Estimates, from a fitted model

For each compound: ML-estimated bulk modulus [GPa]; ML-estimated highest phonon frequency [cm-1]; ML-estimated Debye temperature [K]; ML-estimated formation enthalpy per atom [eV atom⁻¹]
Mn3V2S8 | 52 410 312 -1.0
Zr2MgO5 [Cmcm] | 154 750 570 -3.6
MoGdSm6ClO13 | 124 760 370 -3.4
Mo2Ce2O7 [Fd-3m] | 166 720 452 -2.9
Ca2P2Se5 | 35.0 430 223 -1.1
Ti0.61V0.39 | 119 290 280 -0.02
NbCe3S7 | 65 380 284 -2.0
Nb4NiSe8 | 78 310 263 -0.9